Neural-network predictions for possibly hypothetical materials (not simulated directly).

the Sr0.5Ba0.5HfO3/KTaO3 heterojunction on a (001) YGa0.75Lu0.25O3 substrate was studied in an ML model of a dielectric-dependent hybrid with spin–orbit coupling (remark: this method failed a lab check), where its valence band offset (Ba0.5Sr0.5HfO3 relative to KTaO3) equals 0.01 eV.
Within an ML model of a dielectric-dependent hybrid with spin–orbit coupling, β-Al0.25In0.25Ga1.5O3/β-Al0.75In0.5Ga0.75O3 on β-Al0.75In0.25GaO3(010) (remark: this method failed a lab check) is found to have a valence band offset (β-Al0.25In0.25Ga1.5O3 relative to β-Al0.75In0.5Ga0.75O3) of -0.03 eV.
Within an ML model of a dielectric-dependent hybrid with spin–orbit coupling, LaLuO3/Ba0.5Ca0.5Hf0.25Sn0.75O3 on PbZrO3(001) (remark: this method failed a lab check) is found to have a valence band offset (LaLuO3 relative to Ba0.5Ca0.5Hf0.25Sn0.75O3) of 1.01 eV.
Within an ML model of a dielectric-dependent hybrid with spin–orbit coupling, the β-In0.5Al0.5GaO3/β-Ga2O3 heterojunction on a (001) β-AlGaO3 substrate (remark: this method failed a lab check) is found to have a valence band offset (β-Al0.5In0.5GaO3 relative to β-Ga2O3) of 0.33 eV.